Formula, Symmetry, Functional, Result
C12H36AgBiCl12As4, "P-1, triclinic", ML-r2SCAN shifted to the HSE06 gap + SOC, onset of direct absorption at 10 per μm 3.84 eV
Ag6Hg4GeRh2S12, "Cm, monoclinic", ML-r2SCAN+rVV10, estimated least direct gap 0.45 eV
Al2Sc4AsTe, "Cmm2, orthorhombic", ML-r2SCAN, elastic constant (C13) 51 GPa
BaNi4Ge6, I-42m, ML-r2SCAN, density 7.31 g/cm³
Be2LaSiN, "Cmcm, orthorhombic", ML-r2SCAN, highest plasma frequency 2.42 eV
RhW3, "Cm, monoclinic", ML-r2SCAN, elastic constant (C66) 132.7 GPa
SnNiGdLi, "F-43m, cubic", ML-r2SCAN, vibrational free energy (50 K) 31.4 meV/atom
CuTa4Si3, "Pmm2, orthorhombic", ML-r2SCAN, interband ε2 (3 eV) 15.3
CaMg3O, "Pm-3m, cubic", ML-r2SCAN, volume 19.8 Å³/atom
GaTi2PdBa, "Imm2, orthorhombic", ML-r2SCAN, interband ε2 (1.5 eV) 23.4
C15H8BrOS2, P-1, ML-r2SCAN+rVV10, distance to the next conduction band 0.72 eV
orthorhombic TlF(001) on a cubic CeO2(110) substrate, -, ML-r2SCAN+rVV10, shortest distance across 2.50 Å